Estimates, from a fitted model

For each compound: ML-estimated thermal conductivity κ [W m⁻¹ K⁻¹]; ML-estimated volume per atom [Å³]
BiAsSSe2: 0.71 25.2
NdI3O9: 1.1 15.62
Al2GeS: 10 21.8
As0.56P0.44: 10 21.2
Ba2SrPd3O6: 2.5 16.19
SmGaO3: 6.1 11.34
Sr0.753Ca0.251Mg0.982Fe0.011Mn0.003C2O6: 3.4 11.02
K0.9Ag0.1HgSb: 0.65 32.5